Neural-network predictions for possibly hypothetical materials.

Zr and Te on each other's sites in Zr7Te4 in P21212 (charge: 0) was studied in ML-r²SCAN, where its swap energy ΔE_swap for two nearby atoms equals 2.38 eV. Within ML-r²SCAN, the (221) surface plane of W3Ge in #223 is found to have a work function of 4.40 eV. La3CrN5 in #140 was studied in ML-r2SCAN+rVV10, where its shear modulus equals 74 GPa. C at the S position in Ga4SnS7 in #7 was studied in ML-HSE (remark: further charges may be stable), where its charge-state transition level (−/0) referenced to the VBM equals 1.10 eV. Within ML-r²SCAN, Sc4ZrGa5 in #123 is found to have a bulk modulus K of 89 GPa. F vacancy migration in TbYF6 in #150 (ion charge: -1, path: the easiest) was studied in ML-HSE06 on a learned potential's paths, where its Em equals 0.17 eV. One phosphorus and one lanthanum atom with their lattice sites swapped in LaCu3P2 in #12 (charge: 0) was studied in ML-r²SCAN, where its swap energy ΔE_swap for two nearby atoms equals 5.13 eV. MgSb2O6 (100) grown on SnS (100) was studied in ML-r2SCAN+rVV10 with HSE06 band edges, where its valence-band offset (MgSb2O6 minus SnS) equals -3.38 eV. TcPoBr6 in #163 was studied in ML-r2SCAN+rVV10, where its enthalpy of formation equals -0.55 eV per atom. SiO2-Al2O3-P2O5 glass (19.5 mol% Al2O3 and 14.8 mol% P2O5, balance SiO2) was studied in ML-r2SCAN+rVV10 (remark: a learned potential made the glass), where its Young's modulus equals 68 GPa. Bi2Lu4O9 in #55 was studied in ML-HSE, where its total (electronic + ionic) dielectric constant equals 14.9. the Pt3Sn (111)–MgF2 (100) (rutile structure) interface was studied in ML-r2SCAN+rVV10 with HSE06 band edges, where its Schottky barrier Φn equals 3.07 eV. Within ML-HSE, the (11-2) surface plane of Pr3ONSe2 in #12 (from the bulk band edges) (remark: 4f levels left out) is found to have an E_vac − E_VBM of 5.02 eV. Within ML-r2SCAN+rVV10 with HSE06 band edges, a missing P atom in Zn2Si2As3P in #5 (at the defect's most favorable μ limit) (remark: further charges may be stable) is found to have a formation energy with the Fermi level at midgap of 2.34 eV. SiO2-SrO-TiO2 glass (31 mol% SrO and 26 mol% TiO2, balance SiO2) was studied in ML-r2SCAN with HSE06's shift (remark: a learned potential made the glass; this method failed a lab check), where its predicted Tauc optical gap equals 4.57 eV. Within ML-r²SCAN, a neutral missing Fe atom in FeIr13 in #12 (μ_Fe at the Fe-rich limit) is found to have an energy of formation of 2.35 eV. Y migration by the vacancy mechanism in Y2S3 in Fddd (charge: 3, path: the easiest) was studied in ML-HSE06 on a learned potential's paths, where its Em equals 1.32 eV. Within ML-r2SCAN+rVV10, amorphous Ge51Si13Se36 (remark: a learned potential made the glass) is found to have an energy of formation ΔEf of -0.05 eV per atom. BaAl(O2)2 in #12 was studied in ML-r²SCAN, where its r2SCAN high-frequency relative permittivity equals 2.99. Within ML-HSE, the (0001) surface of ZnPuF6 in R-3 (from the bulk band edges) is found to have an E_vac − E_VBM of 10.33 eV. In3C2 in #123 was studied in ML-GGA-PBEsol, where its predicted bandgap energy equals 0.00 eV. Within ML-r2SCAN+rVV10, the HfS2 homobilayer (remark: this method failed a lab check) is found to have a work of adhesion of 0.273 J/m2. Ta4Ti3GeO18 in #58 was studied in ML-r²SCAN, where its shear modulus equals 93 GPa. CaLa4Si3O13 in #173 was studied in ML-r²SCAN (remark: without LO-TO splitting), where its highest phonon wavenumber at q = 0 (without LO–TO splitting) equals 1002 cm^-1.